Output of a DFT surrogate.

We ran ML-r2SCAN+U on Mg2ZrCr2In2Ni3O13 [P-1] (at 300 K) and found that its median relaxation time of heat-carrying phonons is 24.8 ps.